# Values estimated by a neural network

crystal  method  valence-band offset (K3OI minus Ge) [eV]
film of K3OI (100) (Pm-3m) on Ge (100) (Fd-3m)  ML-r²SCAN+rVV10 with HSE06 band edges  -2.0